Task: estimate the ML-r²SCAN result for CaYB12 (Fm-3m).
Answer: daylight through a 10 nm film 77.6 %

Task: estimate the ML-r2SCAN+rVV10 result for KLa2CuS4 (Cmcm).
Answer: universal anisotropy index 0.67

Q: What does ML-r2SCAN+rVV10 shifted to the HSE06 gap give for K2RbLi3Th3Te9 (P-1)?
A: The refractive index at 589 nm (along c) is 2.87.

Q: What does ML-r²SCAN give for BaSrMg2In2 (P-3m1)?
A: The resistivity times mean free path is 28.1 ×10⁻¹⁶ Ω m².